{"compound": "amorphous Ga0.58Zn0.42O1.29", "method": "ML-r2SCAN", "remark": "a learned potential made the glass", "ε_s": 11.8}
{"compound": "Sr0.5Pb0.5ZrO3/LaAl0.5Sc0.5O3 heterostructure, strained to SrTiO3 (001)", "method": "an ML model of a dielectric-dependent hybrid + spin-orbit coupling", "remark": "this method failed a lab check", "valence-band offset (Sr0.5Pb0.5ZrO3 minus LaAl0.5Sc0.5O3) [eV]": 1.06}